## La5Y5Al6Pd4 (Cmc21)
ML-DFT (r2SCAN) results
SOC-corrected cohesive energy: 4.51 eV per atom

## Ba4 Cu3 Hf21 La20 (R-3m, No. 166)
ML-DFT (r2SCAN) results
inverse volume compressibility: 35 GPa

## O3 Ta2 (Cm, No. 8)
ML-DFT (r2SCAN) results
λ × ρ0: 92 ×10⁻¹⁶ Ω m²

## amorphous Hf27Ti7Te66
ML-r²SCAN+rVV10 results
remark: a learned potential made the glass
average nearest-neighbor bond length: 2.744 angstrom

## IrPt3 (R3m)
ML-DFT (r2SCAN) results
Im ε_inter at ħω = 1 eV: 68

## Ga7 Mg14 Rh3 (Cmc21, No. 36)
ML-DFT (r2SCAN) results
ε″(633 nm): 24.4

## amorphous In75Sn14Zn6Ga5 oxide
ML-r²SCAN with HSE06's shift results
remark: a learned potential made the glass; this method failed a lab check
refractive index n at λ = 633 nm: 2.129

## Ca2PBr (R-3m), neutral Br vacancy
ML-r²SCANh results
change in total supercell magnetisation on introducing a vacancy: 0.963 Bohr magnetons